Estimates, from a fitted model

# ML-estimated refractive index
SrAgF3 | 1.53